Surrogate-model predictions

formula, space group, case, theory, result
rock-salt MgO, -, nearest-neighbor pair of C in place of one Mg atom and a C atom occupying a Mg site, ML-HSE06, charge-conserving binding energy for C_Mg(-2) + C_Mg(-2) → C_Mg–C_Mg(-4) 4.36 eV
α-Al2O3, R-3c, Si on O's site next to interstitial Fe, surrogate HSE06, Fermi-level-dependent binding energy at the conduction band's bottom 0.98 eV
monoclinic ZrO2, -, Hf at a site normally held by Zr and Mn substituting for Zr side by side, surrogate HSE06, binding energy (positive if they attract) (between neutral defects) -0.01 eV
zinc-blende GaAs, -, Mg-on-Ga substitution as a nearest neighbour of the La-on-Ga substitution, ML-predicted HSE06, binding energy for E_F pinned at the valence band's top 0.02 eV
wurtzite GaN, -, first-neighbour pair formed by Li substituting for Ga and a single N interstitial, ML-HSE06, neutral complex dissociation energy 4.07 eV
bulk 2H-MoS2, -, N occupying one S site with a single Co interstitial as its nearest neighbour, surrogate HSE06, binding energy at E_F = the conduction band's bottom 0.62 eV
β-Si3N4, -, C on Si's site next to Zr on Si's site, ML-predicted HSE06, reaction energy gain for C_Si(-1) + Zr_Si(0) → C_Si–Zr_Si(-1) 1.49 eV
monoclinic HfO2, -, yttrium replacing a hafnium atom next to an oxygen interstitial, ML-estimated HSE06, charge-neutral pair binding energy 1.08 eV
HfZrO4, Pc, "empty O lattice site as a nearest neighbour of one S atom in place of a host O atom, an ordered alloy", ML-estimated HSE06, neutral complex dissociation energy 0.34 eV
wurtzite AlN, -, interstitial Co next to interstitial N, estimated HSE06, binding energy (positive if they attract) (Co_i(+1) + N_i(-1) → Co_i–N_i(0)) 1.7 eV
bixbyite Y2O3, -, 1NN complex of one Zn atom in place of a host Y atom with one B atom in place of a host Y atom, ML-estimated HSE06, stabilization energy of the pair in B_Y(-2) + Zn_Y(-1) → B_Y–Zn_Y(-3) 0.4 eV
4H-SiC, P63mc, Cl atom at an interstitial site beside B replacing a Si atom, ML-HSE06, pair binding energy at total charge +1 1.59 eV
β-Ga2O3, -, substitutional Mo on the Ga site next to the Cl-on-O substitution, estimated HSE06, binding energy of the complex formed via Cl_O(+1) + Mo_Ga(+1) → Cl_O–Mo_Ga(+2) -0.56 eV